Machine-learning estimates, not calculations

| Compound | Theory | Remark | Result |
|---|---|---|---|
| film of ThNi2 (10-10) on LaSeF (10-12) | ML-estimated r2SCAN+rVV10 | this method failed a lab check: work of separation | work per unit area to separate the interface into two free surfaces 1.89 J m-2 |
| Fm-3m Pb(111) on Pca21 PtGeSe(010) | ML-estimated r2SCAN+rVV10 | this method failed a lab check: work of separation | work per unit area to separate the interface into two free surfaces 0.92 J m-2 |
| Cmcm Fe3Al2Si4(010) on Pm-3m RuAl(100) | ML-estimated r2SCAN+rVV10 | - | work per unit area to separate the interface into two free surfaces 6.4 J m-2 |
| film of CuAl (11-2) on Mg2Si (110) | ML-estimated r2SCAN+rVV10 | this method failed a lab check: work of separation | work per unit area to separate the interface into two free surfaces 2.03 J m-2 |
| Be(0001) on Li3PO4(010) (lithiophosphate structure) | ML-estimated r2SCAN+rVV10 | this method failed a lab check: a work of adhesion's change between two substrates | reversible work per unit area to separate the interface into two free surfaces 0.66 J m-2 |
| film of AlAs (111)A on KPrTe2 (0001) | ML-estimated r2SCAN+rVV10 | - | work per unit area to separate the interface into two free surfaces 0.31 J m-2 |
| film of RuB2 (110) on CsPbCl3 (110) | ML-estimated r2SCAN+rVV10 | this method failed a lab check: work of separation | work per unit area to separate the interface into two free surfaces 0.68 J m-2 |
| film of SnTe (111) on ZnTe (111)A | ML-estimated r2SCAN+rVV10 | - | work per unit area to separate the interface into two free surfaces 0.47 J m-2 |
| film of Rb2Se3 (010) on RbAgO (110) | ML-estimated r2SCAN+rVV10 | - | work per unit area to separate the interface into two free surfaces 0.36 J m-2 |
| film of Cu (111) on Hf3AlN (010) | ML-estimated r2SCAN+rVV10 | - | work per unit area to separate the interface into two free surfaces 4.01 J m-2 |
| film of HoMg (100) on cubic C (100) | ML-estimated r2SCAN+rVV10 | this method failed a lab check: work of separation | work per unit area to separate the interface into two free surfaces 4.93 J m-2 |
| film of Pt3Ge2 (001) on Pt (111) | ML-estimated r2SCAN+rVV10 | - | work per unit area to separate the interface into two free surfaces 2.84 J m-2 |
| film of Bi2O2Te (101) on InVO4 (010) | ML-estimated r2SCAN+rVV10 | - | work per unit area to separate the interface into two free surfaces 0.6 J m-2 |
| film of Ta (111) on CdAs2 (100) | ML-estimated r2SCAN+rVV10 | this method failed a lab check: work of separation | work per unit area to separate the interface into two free surfaces 3.28 J m-2 |
| La (001)/WC-ended W2C (110) (ζ-Fe2N type) interface | ML-estimated r2SCAN+rVV10 | this method has passed no lab check, and failed one on pairs that react | reversible work per unit area to separate the interface into two free surfaces 3.28 J m-2 |
| Fd-3m YNi2(111) on R-3c Zr3O(0001) | ML-estimated r2SCAN+rVV10 | - | work per unit area to separate the interface into two free surfaces 3.18 J m-2 |
| film of ZnSe (110) on SmSI (0001) | ML-estimated r2SCAN+rVV10 | - | work per unit area to separate the interface into two free surfaces 0.2 J m-2 |
| film of SrCaGe (100) on RuSi (100) | ML-estimated r2SCAN+rVV10 | - | work per unit area to separate the interface into two free surfaces 1.8 J m-2 |
| Pb (001)/HfGeO4 (112) (scheelite type) interface | ML-estimated r2SCAN+rVV10 | this method failed a lab check: a work of adhesion's change between two substrates | reversible work per unit area to separate the interface into two free surfaces 0.93 J m-2 |
| film of TaB (010) on Cu2SnS3 (010) | ML-estimated r2SCAN+rVV10 | this method failed a lab check: work of separation | work per unit area to separate the interface into two free surfaces 3.37 J m-2 |
| film of Rb2PbCl6 (111) on BeSe (111)A | ML-estimated r2SCAN+rVV10 | - | work per unit area to separate the interface into two free surfaces 1.04 J m-2 |
| Pm-3m Ti3InN(111) on Cmcm VB(001) | ML-estimated r2SCAN+rVV10 | - | work per unit area to separate the interface into two free surfaces 4.6 J m-2 |
| film of Y2C (0001) on TiIr3 (110) | ML-estimated r2SCAN+rVV10 | - | work per unit area to separate the interface into two free surfaces 3.83 J m-2 |
| film of TaSe3 (10-1) on MgCl2 (0001) | ML-estimated r2SCAN+rVV10 | this method failed a lab check: work of separation | work per unit area to separate the interface into two free surfaces 0.17 J m-2 |
| film of ScB12 (100) on YB12 (100) | ML-estimated r2SCAN+rVV10 | - | work per unit area to separate the interface into two free surfaces 5.37 J m-2 |
| film of ScSi (111) on TiSe2 (0001) | ML-estimated r2SCAN+rVV10 | - | work per unit area to separate the interface into two free surfaces 0.94 J m-2 |
| film of Pd7Se4 (110) on SrSn (010) | ML-estimated r2SCAN+rVV10 | - | work per unit area to separate the interface into two free surfaces 1.82 J m-2 |
| film of TiSi2 (111) (Fddd) on LaPt2 (111) | ML-estimated r2SCAN+rVV10 | - | work per unit area to separate the interface into two free surfaces 2.93 J m-2 |
| film of Cs (100) on Ca2AsI (10-14) | ML-estimated r2SCAN+rVV10 | this method failed a lab check: work of separation | work per unit area to separate the interface into two free surfaces 0.27 J m-2 |
| film of Ti2O3 (11-20) on AgYTe2 (101) | ML-estimated r2SCAN+rVV10 | this method failed a lab check: work of separation | work per unit area to separate the interface into two free surfaces 0.84 J m-2 |
| film of FePt (101) on InN (0001)A | ML-estimated r2SCAN+rVV10 | this method failed a lab check: work of separation | work per unit area to separate the interface into two free surfaces 2.62 J m-2 |
| Fd-3m HfMo2(110) on Fd-3m LiZn(110) | ML-estimated r2SCAN+rVV10 | - | work per unit area to separate the interface into two free surfaces 2.92 J m-2 |